formula  symmetry  system  functional  valence band maximum below the vacuum level [eV]
Nb2Ir2InBi  I-42d  (110) surface, from the bulk band edges  ML-HSE06  4.5
rhombohedral CoCu2F9GaRb  R3m  (11-20) surface, from the bulk band edges  ML-r2SCAN+U  5.5
monoclinic CdH4Li4N4O2  P2_1/c  (100) surface, from the bulk band edges  ML-HSE06  5.2
chalcopyrite AgGaTe2  -  (110) surface, from the bulk band edges  ML-r2SCAN+rVV10  5.1
Sr2Y2O5  Pnnm  (110) surface, from the bulk band edges  ML-r2SCAN  4.0
Sr4PbTe5  I4/m  (350) surface, from the bulk band edges  ML-HSE06  4.9
SrMgSnO4  Imma  (110) surface, from the bulk band edges  ML-r2SCAN  5.2
cubic AuO6ScSr2  Fm-3m  (331) surface, from the bulk band edges  ML-r2SCAN  5.8
cubic ordered Cd0.25Zn0.75S  P-43m  (100) surface, from the bulk band edges  ML-HSE06  6.3
Tutton salt Cs2Fe(SO4)2·6H2O  -  (010) surface, from the bulk band edges  ML-HSE06  5.0
NaCdPS4  I-4  (102) surface, from the bulk band edges  ML-HSE06  6.8
orthorhombic ordered Hg0.5Mg0.5Se  Pmn2_1  (101) surface, from the bulk band edges  ML-HSE06  6.2
triclinic V(C4O4)(OH)·3H2O  P-1  (100) surface, from the bulk band edges  ML-r2SCAN+U  5.6
CdGa4HgO8  P21  (010) surface, from the bulk band edges  ML-HSE06  8.1
trigonal As4Ba3Se13Zr2  P-3m1  (01-11) surface, from the bulk band edges  ML-r2SCAN+rVV10  5.0
tetragonal O6Pb2SnTi  P4mm  (100) surface, from the bulk band edges  ML-r2SCAN  5.6
monoclinic Cd2HgSb6Te12  P2_1/c  (100) surface, from the bulk band edges  ML-HSE06  4.9
trigonal BiO72Ta15Zn32  P3  (11-22) surface, from the bulk band edges  ML-HSE06  7.9
monoclinic C12H8Sr2O6  P2_1/c  (010) surface, from the bulk band edges  ML-HSE06  6.3
triclinic O16Po7Zr  P-1  (100) surface, from the bulk band edges  ML-r2SCAN  5.8
cubic C6CdFeFr2N6  Fm-3m  (311) surface, from the bulk band edges  ML-HSE06  7.2
monoclinic HgSeTeZn  Cc  (13-1) surface, from the bulk band edges  ML-r2SCAN+rVV10  5.3
CuZn2GaTe4  P2221  (001) surface, from the bulk band edges  ML-HSE06  5.2
Rb2AgSbS4  P-1  (001) surface, from the bulk band edges  ML-HSE06  5.1